Surrogate-model predictions for materials that may not exist (not simulated directly).

* SrTiNi2As2 in I4/mcm: ML-r2SCAN ħω_p 2.0 eV